Compound, Space group, Method, Average electron effective mass [mₑ]
MnRh3(PO4)6, P1, ML-r2SCAN+U, 8
CaWO4, P2/c, ML-r2SCAN, 3
NaScO2, P6_3/mmc, ML-r2SCAN, 1.3
NaYTe3O8, R-3, ML-r2SCAN, 2.2
K3GeBS5, P-1, ML-r2SCAN, 1.9
CoWO4Cl, P4/nmm, ML-r2SCAN+U+rVV10, 9
LiLaSe2, P2_1/c, ML-r2SCAN, 0.8
TmVO3, P6_3cm, ML-r2SCAN+U, 3
CsLa2CuTeS3, Cmcm, ML-r2SCAN+rVV10, 0.8
Co4Nb2O9, P-3c1, ML-r2SCAN+U, 7
Ag3InF6, P2_1/c, ML-r2SCAN, 0.4
Cs2Th2S5, Cmce, ML-r2SCAN+rVV10, 0.9
Mg3Mn6S4O8, C2/m, ML-r2SCAN, 1.6
CsLuSiS4, P2_1, ML-r2SCAN, 1.3
K2GeS6O21, P-3, ML-r2SCAN, 3
FrCsFe2Te4O16, P2_1/m, ML-r2SCAN+U, 0.6